1. amorphous FeWB (atomic ratio Fe:W:B = 44:11:45): ML-r2SCAN meta-GGA (remark: a learned potential made the glass) average coordination number 11.3